Machine-learning estimates, not calculations

Crystal  Space group  Case  Functional  Remark  Result
LiTaO3  R3c  migration of interstitial Zr, rhombohedral, charge +4  surrogate r2SCAN  -  activation energy for migration 3.5 eV
bixbyite Sc2O3  -  interstitial Se atom carrying total charge +2  estimated HSE06  -  kinetic barrier to long-range diffusion 1.62 eV
monoclinic HfO2  -  nearest-neighbour pair of a single Cr interstitial and substitutional Y on the Hf site  estimated HSE06  shallow levels aren't counted  ε(-2/-3) referenced to the valence band edge 5.67 eV
ZrO2  -  interstitially diffusing Ta [+1], tetragonal  surrogate r2SCAN  -  migration barrier 1.94 eV
Si (silicon)  -  pair made of vanadium in an interstitial position and substitutional Sn  surrogate DFT-HSE06  -  binding energy of the complex ((Sn_Si–vanadium_i)^2+ from Sn_Si^0 + vanadium_i^2+, positive = bound) 0.13 eV
bixbyite In2O3  -  single Na interstitial directly beside the V_O defect  ML-predicted HSE06  -  binding energy (Fermi level at mid-gap) -0.65 eV
GaSb  -  Ta interstitial with charge +2, zinc-blende  ML-HSE06  -  migration barrier 1.64 eV
diamond  -  Sn at a site normally held by C adjacent to Na at an interstitial site  ML-HSE06  -  binding energy (positive if they attract) (between neutral defects) 0.03 eV
cuprite Cu2O  -  C atom occupying an O site next to substitutional P on the O sublattice  surrogate HSE06  -  binding energy associated with C_O(-1) + P_O(-1) → C_O–P_O(-2) 0.02 eV
α-Al2O3  R-3c  single Sn atom replacing Al in the first coordination shell of the Li-on-Al substitution  ML-HSE06  -  energy gain upon Li_Al(+1) + Sn_Al(+1) → Li_Al–Sn_Al(+2) 0.02 eV
anatase TiO2  -  V_Ti-V_Ti pair  surrogate HSE06  -  pair binding energy for a Fermi level at the conduction band's bottom -0.94 eV
rutile GeO2  -  Sr substituting for Ge and Ag substituting for Ge side by side  ML-HSE06  shallow levels aren't counted  transition level above valence band (0/-1) 0.95 eV
zinc-blende ZnTe  -  Ag on Zn's site next to interstitial N  ML-predicted HSE06  -  binding energy (positive if they attract) (between neutral defects) 0.51 eV
4H-SiC  P63mc  substitutional Au on the C sublattice beside substitutional Al on the C sublattice  estimated HSE06  shallow levels aren't counted  position of the 0/-1 level above the VBM 1.66 eV
Hf0.5Zr0.5O2 in hafnia's polar orthorhombic form, with Hf and Zr in alternate (001) planes  -  Sc on Zr's site next to Si on Hf's site  ML-HSE06  -  binding energy in the neutral charge state 0.62 eV
wurtzite AlN  P63mc  Sc_Al-Fe_i pair  ML-estimated HSE06  -  binding energy (positive if they attract) (between neutral defects) 0.44 eV
molybdenite (MoS2)  P63/mmc  Cl_S substitutional defect and one B atom in place of a host Mo atom on neighbouring sites  ML-predicted HSE06  -  binding energy (positive if they attract) (B_Mo(-1) + Cl_S(+1) → B_Mo–Cl_S(0)) 1.12 eV
rock-salt MgO  -  Sc on Mg's site next to interstitial Be  ML-HSE06  shallow levels aren't counted  ε(0/-1) referenced to the valence band edge 6.51 eV
β-Si3N4  -  Br on N's site next to a vacancy of N  surrogate HSE06  shallow levels aren't counted  thermodynamic -1/-2 level above the valence band 4.82 eV
zinc-blende ZnSe  -  B_Zn-Cu_i complex  surrogate HSE06  -  binding energy at E_F = the valence band's top -0.07 eV
zinc-blende AlAs  -  F atom occupying an As site paired with P substituting for Al  ML-HSE06  -  binding energy (Fermi level at mid-gap) 1.56 eV
zinc-blende CdTe  -  Mn atom at an interstitial site beside As substituting for Te  estimated HSE06  -  defect-pair binding energy for As_Te(-1) + Mn_i(+1) → As_Te–Mn_i(0) 0.7 eV
wurtzite GaN  -  nearest-neighbour pair of the Cu_i defect and substitutional P on the N site  estimated HSE06  shallow levels aren't counted  ε(+2/+1) referenced to the valence band edge 0.66 eV
α-quartz SiO2  -  sodium atom at an interstitial site beside arsenic replacing an oxygen atom  ML-predicted HSE06  shallow levels aren't counted  location of ε(+3/+2) above the valence band edge 0.61 eV
germanium  -  Te_Ge-Be_i complex  ML-predicted HSE06  -  binding energy with the Fermi level at the conduction band's bottom 0.56 eV
zircon-type HfSiO4  -  interstitial H directly beside the La_Hf substitutional defect  estimated HSE06  -  binding energy (positive if they attract) (La_Hf(0) + H_i(+1) → La_Hf–H_i(+1)) 0.19 eV
hexagonal La2O3  -  Ca in place of one La atom next to La substituting for O  surrogate HSE06  -  binding energy (Fermi level at the conduction band's bottom) 0.56 eV
orthorhombic Si2N2O  -  C_N-Se_O pair  surrogate HSE06  -  neutral binding energy 0.24 eV
Pt  Fm-3m  migration of interstitial helium, fcc  ML-predicted r2SCAN  -  diffusion barrier 0.64 eV
zinc-blende SiGe  F-43m  N at an interstitial site next to a single Sn atom replacing Si, an ordered alloy  ML-HSE06  -  binding energy for Sn_Si(0) + N_i(-1) → Sn_Si–N_i(-1) 0.07 eV
β-Ga2O3  -  complex of molybdenum at a gallium site and tellurium replacing an oxygen atom  ML-HSE06  shallow levels aren't counted  +1/0 level relative to the VBM 3.1 eV
2H-WS2  P63/mmc  Zr occupying one W site and one C atom in place of a host W atom side by side  estimated HSE06  shallow levels aren't counted  transition level for -2/-3 relative to the VBM 1.46 eV